Approximate values from a learned model for known or invented materials

Co2 Li1 O6 Te1 in P1
functional: ML-r2SCAN+U
static dielectric constant: 13.7

Hf1 O16 P4 Y3 in P1
functional: ML-DFT (r2SCAN)
static dielectric constant: 10.5

Sr4Zn2Sb2S3 in P-3m1
functional: ML-DFT (r2SCAN)
static dielectric constant: 13.7

AgTaS3 in P1
functional: ML-r2SCAN and r2SCAN+rVV10
static dielectric constant: 19.5

Al1 Cr1 O6 Sb1 in P42nm
functional: ML-r2SCAN+U and HSE06
static dielectric constant: 17.8

ZnC7H2O6·3H2O in P1
functional: ML-DFT (r2SCAN)
static dielectric constant: 4.89

Cl2MnFeO6 in P21/c
functional: ML-r2SCAN+U and HSE06
static dielectric constant: 13.0

Se6 Ti1 Zr1 in Pm
functional: ML-r2SCAN and r2SCAN+rVV10
static dielectric constant: 16.5

Al2 O5 Se2 Zr2 in I4/mmm
functional: ML-DFT (r2SCAN)
static dielectric constant: 14.3

O6 Ru1 Sb1 Sr2 in R3m
functional: ML-DFT (r2SCAN)
static dielectric constant: 20.8

As1 S3 Sc1 in Cmc21
functional: ML-DFT (r2SCAN)
static dielectric constant: 24.8

Ba2Mg7F18 in P-1
functional: ML-r2SCAN+U and HSE06
static dielectric constant: 7.9

La2 N4 W1 in Fddd
functional: ML-DFT (r2SCAN)
static dielectric constant: 19.8

Cu1 La4 Li1 O8 in Cmmm
functional: ML-DFT (r2SCAN)
static dielectric constant: 33.1

Sm2AgF8 in Pnma
functional: ML-DFT (r2SCAN)
static dielectric constant: 9.2

Ba1 F2 Mo1 O3 in Pmn21
functional: ML-hybrid DFT (HSE06)
static dielectric constant: 13.9